Formula & Functional & Result \\
\hline
SrTe (100)/BaMgF₄ (010) heterojunction & ML-r2SCAN+rVV10 with HSE06 band edges & ΔEv (SrTe relative to BaMgF₄) 6.07 eV \\
F-43m HfPdSn(110) on C2/m Lu2Si2O7(010) & ML-r2SCAN+rVV10 with HSE06 band edges & ΔEv (HfPdSn relative to Lu₂Si₂O₇) 4.15 eV \\